Estimates, from a fitted model

# ML-estimated bandgap [electron volts]; ML-estimated formation enthalpy [eV/atom]
In0.21Ga0.79P: 2.24 -0.48
Ca2Sb2Se3O2 (space group C2/m): 1.36 -1.61
Ag2CuO2: 1.03 -0.41
SrReH9: 3.73 -0.22
Zn1.9Mn1.1P2: 1.23 -0.45
Sr5Ag2As4: 1.05 -1.07
SbSeCl: 1.96 -0.56
CuC0.94O0.06ClNI0.01: 3.68 -0.05
Cu2P3Br (space group C2/c): 1.65 -0.27
YZn2LaSe2O2: 2.66 -2.33
Na4Cu2SiMo2O12: 2.53 -2.03
Cs0.1Rb0.9F: 9.92 -2.87
CsHoHgS3: 3.11 -1.49
ZnSc2S0.06Se3.94: 1.39 -1.60
Ag2CdSiTe4: 1.43 -0.21
V2Cd3O8: 3.05 -1.99
NiN3: 2.09 0.50
ZnSnO2: 2.35 -1.55
Rb2PbBr3.1Cl2.9 (space group Fm-3m): 2.29 -1.40
Bi0.43Sb1.57Se2.73S0.27 (space group Pnma): 1.02 -0.26
Co5Te4Br2O12: 3.07 -1.17
F2OTa: 1.62 -3.06
GeH3CCl3: 5.27 -0.54
Ti0.95P0.05O2: 3.26 -3.24
CsTi2F7: 5.28 -3.59
TlCrCd2Ag2S5: 1.35 -0.55
Y2Tc2O7: 1.25 -2.77
Rb2NaVO4 (space group P21/m): 3.95 -2.34
BrInSb2Te4: 0.79 -0.29
KBaSb (space group Pnma): 1.28 -0.92
RbBrF2: 3.48 -1.82
Rb4ZrMo4O16: 3.50 -2.34